ML estimates for known or invented materials (not calculations)

When CuHf2Mg(101) surface (P4mm, #99) is calculated with ML-r2SCAN, the surface energy is 1.8 J/m².